crystal  method  shortest nearest-neighbour distance across the interface [Å]
P21212 As2SO6(001) on Fm-3m Na2Se(111)  ML-r2SCAN+rVV10  2.35
rhombohedral SrCN2(01-12) covered by face-centered cubic Al(111)  ML-r2SCAN+rVV10  2.01
tetragonal InGaAs2(100) [zincblende (110)] covered by tetragonal BaTiO3(210)  ML-r2SCAN+rVV10  2.00
monoclinic AlGa3N4(010) [wurtzite (11-20)] covered by monoclinic PbTi3O7(001)  ML-r2SCAN+rVV10  1.79
hexagonal YCuO2(10-10) covered by tetragonal Hf2Si(101)  ML-r2SCAN+rVV10  1.96
cubic HfS2(111) covered by 3C-Ag(111)  ML-r2SCAN+rVV10  2.58
rhombohedral RbLaO2(10-14) covered by monoclinic Al2O3(100)  ML-r2SCAN+rVV10  1.88
t-HfO2(001) covered by rhombohedral RbLuS2(10-14)  ML-r2SCAN+rVV10  2.20
cubic antiperovskite Sr3BiN(110) covered by hexagonal BaNiO3(10-10)  ML-r2SCAN+rVV10  2.50
orthorhombic SrSnO3(010) covered by cubic CdTe(100)  ML-r2SCAN+rVV10  2.24
tetragonal AgLaOS(001) covered by orthorhombic CuTe(001)  ML-r2SCAN+rVV10  2.80
monoclinic TaON(100) covered by wurtz-stannite Cu2MgSiSe4(010)  ML-r2SCAN+rVV10  2.01
cubic ScPdSb(110) covered by cubic Yb(100)  ML-r2SCAN+rVV10  2.85
skutterudite IrAs3(100) covered by low-BaSi2O5(100)  ML-r2SCAN+rVV10  2.90
rhombohedral Sb2Te2Se(0001) covered by hexagonal MoS2(0001)  ML-r2SCAN+rVV10  3.58
orthorhombic perovskite BaTiO3(100) covered by cubic BaZrO3(110)  ML-r2SCAN+rVV10  1.83